{"compound": "BaCa4Au2O8", "space_group": "I4/mmm", "system": "C on O's site", "method": "ML-r²SCAN with HSE06 band edges", "remark": "further charges may be stable", "(1−/0) level relative to the valence band maximum [eV]": 2.42}
{"compound": "Sr2InAsO6", "space_group": "Cmmm", "system": "As on In's site", "method": "ML-r²SCAN with HSE06 band edges", "remark": "further charges may be stable", "(1−/0) level relative to the valence band maximum [eV]": 3.09}
{"compound": "WY6O12", "space_group": "R-3", "system": "Ta dopant on a W site (Ta_W)", "method": "ML-DD-RSH-CAM", "remark": "further charges may be stable", "(1−/0) level relative to the valence band maximum [eV]": 1.76}
{"compound": "bismuth triiodide", "space_group": "R-3", "system": "C dopant on a Bi site (C_Bi)", "method": "ML-HSE06 hybrid DFT", "remark": "further charges may be stable", "(1−/0) level relative to the valence band maximum [eV]": 1.19}
{"compound": "strontium telluride", "space_group": "Fm-3m", "system": "Li dopant on a Sr site (Li_Sr)", "method": "ML-r²SCAN+rVV10 with HSE06 band edges", "remark": "further charges may be stable", "(1−/0) level relative to the valence band maximum [eV]": 0.25}
{"compound": "AlBi3Au3N7", "space_group": "Pm", "system": "interstitial N", "method": "ML-HSE06 hybrid DFT", "remark": "further charges may be stable", "(1−/0) level relative to the valence band maximum [eV]": 0.91}
{"compound": "BaTeF6", "space_group": "P21/c", "system": "Te antisite on the F site (Te_F)", "method": "ML-HSE06 hybrid DFT", "remark": "further charges may be stable", "(1−/0) level relative to the valence band maximum [eV]": 3.35}
{"compound": "GaInN2", "space_group": "Pna21", "system": "Ga vacancy (V_Ga)", "method": "ML-r²SCAN with HSE06 band edges", "remark": "further charges may be stable", "(1−/0) level relative to the valence band maximum [eV]": 1.57}